Task: estimate the ML-DFT (r2SCAN) result for the (111) surface plane of Ir2Hf (Fd-3m, #227).
Answer: isotropic surface stress f (tensile positive) 2.74 N/m

Task: estimate the ML-DFT (r2SCAN) result for the (110) surface plane of PbGa2Ca2 (P4/mbm, #127).
Answer: isotropic surface stress f (tensile positive) 0.51 N/m

Q: What does ML-DFT (r2SCAN) give for the (221) surface plane of Tl3TaSc5NaS3O12 (P4/mbm, #127)?
A: The isotropic surface stress f (tensile positive) is 0.78 N/m.

Q: What does ML-DFT (r2SCAN) give for the (0001) surface plane of W6LaTe8 (R-3, #148)?
A: The isotropic surface stress f (tensile positive) is 0.42 N/m.

Task: estimate the ML-DFT (r2SCAN) result for the (100) surface plane of LaSc4S2 (Cmcm, #63).
Answer: isotropic surface stress f (tensile positive) 0.75 N/m

Task: estimate the ML-DFT (r2SCAN) result for the (110) surface of LaAg2Al (Cmcm).
Answer: isotropic surface stress f (tensile positive) 0.80 N/m

Q: What does ML-DFT (r2SCAN) give for the (110) surface of CuZrTe3 (Pnma)?
A: The isotropic surface stress f (tensile positive) is 0.14 N/m.

Task: estimate the ML-DFT (r2SCAN) result for the (101) surface of Ac3MnO2 (I4/mmm).
Answer: isotropic surface stress f (tensile positive) 0.61 N/m